Estimated by a model fitted to DFT

| formula | method | remark | work of separation [J m⁻²] |
|---|---|---|---|
| film of cubic Nb3Ge(111) on cubic MgAu(111) | ML-r2SCAN+rVV10 | - | 2.75 |
| R-3m RbTmO2(10-14) on P21/c Ba2TiO4(10-1) | ML-r2SCAN+rVV10 | - | 0.92 |
| film of cubic CuAu3(100) on tetragonal KGa3(112) | ML-r2SCAN+rVV10 | this method failed a lab check: work of separation | 2.09 |
| film of orthorhombic Mo2C(111) on tetragonal TaAs(001) | ML-r2SCAN+rVV10 | - | 5.07 |
| P-6m2 WN(10-10) on R-3m CuInO2(11-20) | ML-r2SCAN+rVV10 | this method failed a lab check: work of separation | 1 |
| film of tetragonal Ti4O5(100) on cubic Ta(100) | ML-r2SCAN+rVV10 | - | 3.06 |
| Fm-3m Ir(111) on P63/mmc GaSe(0001) | ML-r2SCAN+rVV10 | this method failed a lab check: work of separation | 0.98 |
| film of tetragonal Ta2Si(101) on tetragonal PaAs2(001) | ML-r2SCAN+rVV10 | - | 2.47 |
| film of cubic YB12(110) on cubic VIr3(110) | ML-r2SCAN+rVV10 | - | 4.5 |
| film of orthorhombic CaZrO3(010) on orthorhombic SrSnO3(001) | ML-r2SCAN+rVV10 | - | 1.29 |
| film of trigonal PtTe2(0001) on cubic Li2S(110) | ML-r2SCAN+rVV10 | this method failed a lab check: work of separation | 0.31 |
| film of orthorhombic TlF(100) on monoclinic In6S7(001) | ML-r2SCAN+rVV10 | - | 0.23 |